Within ML-r2SCAN, one potassium and one carbon atom with their lattice sites swapped in KC6 in R3, no. 146 (charge: 0) is found to have a formation energy of a close antisite pair of 7.19 eV.

One bismuth and one tungsten atom with their lattice sites swapped in W2Bi2O9 in P-1, no. 2 (charge: 0) was studied in ML-r2SCAN, where its formation energy of a close antisite pair equals 2.90 eV.

One silver and one lanthanum atom with their lattice sites swapped in TiAgLaO4 in P4/nmm, no. 129 (charge: 0) was studied in ML-r2SCAN, where its formation energy of a close antisite pair equals 1.39 eV.

Within ML-r²SCAN+rVV10, one arsenic and one indium atom with their lattice sites swapped in In4As3P in P-43m, no. 215 (charge: 0) is found to have a formation energy of a close antisite pair of 3.01 eV.

Within ML-r2SCAN, one mercury and one strontium atom with their lattice sites swapped in Sr3HgSe4 in P-43m, no. 215 (charge: 0) is found to have a formation energy of a close antisite pair of 0.47 eV.

One barium and one ruthenium atom with their lattice sites swapped in Ba2Ru2La in R3m, no. 160 (charge: 0) was studied in ML-r2SCAN, where its formation energy of a close antisite pair equals 2.98 eV.

Within ML-r2SCAN, one platinum and one zinc atom with their lattice sites swapped in Sn2ZnPtLa in P4/nmm, no. 129 (charge: 0) is found to have a formation energy of a close antisite pair of 0.63 eV.

Within ML-r2SCAN, one niobium and one gallium atom with their lattice sites swapped in Ga2Nb3 in P4/mbm, no. 127 (charge: 0) is found to have a formation energy of a close antisite pair of 3.40 eV.

Within ML-r2SCAN, one gold and one copper atom with their lattice sites swapped in Au6Cu2Pt in C2/m, no. 12 (charge: 0) is found to have a formation energy of a close antisite pair of 0.06 eV.

Within ML-r2SCAN, S and Se on each other's sites in Mg5Se4S in Immm (charge: 0) is found to have a formation energy of a close antisite pair of -0.09 eV.

Within ML-r2SCAN, one barium and one lanthanum atom with their lattice sites swapped in TaLaBa2O6 in R-3, no. 148 (charge: 0) is found to have a formation energy of a close antisite pair of 1.74 eV.

Within ML-r²SCAN+rVV10, one selenium and one potassium atom with their lattice sites swapped in Se2KS3 in Cmc21, no. 36 (charge: 0) is found to have a formation energy of a close antisite pair of 1.52 eV.